At the ML-r2SCAN+rVV10 and r2SCAN level, La4Te3O4 (C2/m) shows a strongest infrared line's intensity of 2787 km/mol. At the ML-r2SCAN+U and HSE06 level, SrDyFe2O5 (P1) shows a strongest infrared line's intensity of 1064 km/mol. At the ML-r2SCAN+rVV10 and HSE06 level, ZnCoIn₄Se₈ (C2, monoclinic) shows a strongest infrared line's intensity of 380 km/mol. According to ML-r2SCAN, MgZnSi2P4 (I-4) has a strongest infrared line's intensity of 1202 km/mol. According to ML-r2SCAN, BaYAlO4 (C2) has a strongest infrared line's intensity of 590 km/mol. At the ML-r2SCAN+U and HSE06 level, NbCrFe₂Re₂Te₃O₁₈ (R3, rhombohedral) shows a strongest infrared line's intensity of 5416 km/mol. According to ML-r2SCAN and PBEsol+U, Sc₄Ti₃O₁₂ (P1, triclinic) has a strongest infrared line's intensity of 2703 km/mol. At the ML-r2SCAN level, Nd₃Si₅ON₉ (Pbcm, orthorhombic) shows a strongest infrared line's intensity of 2750 km/mol. At the ML-r2SCAN and HSE06 level, Sc₂CoSnSeO₄ (P1, triclinic) shows a strongest infrared line's intensity of 1413 km/mol. At the ML-r2SCAN and HSE06 level, CsTbP4O12 (P21) shows a strongest infrared line's intensity of 1799 km/mol. According to ML-r2SCAN, Sc₆CrO₁₂ (R3̄, rhombohedral) has a strongest infrared line's intensity of 7077 km/mol. According to ML-r2SCAN, Cd2(TeO4)(OI)2 (C2/c) has a strongest infrared line's intensity of 1272 km/mol.